Machine-learning estimates, not calculations

crystal; method; interface separation energy [J/m²]
sodium tetrafluoroaluminate (010) on a dysprosium oxide (110) substrate; estimated r2SCAN+rVV10; 1.39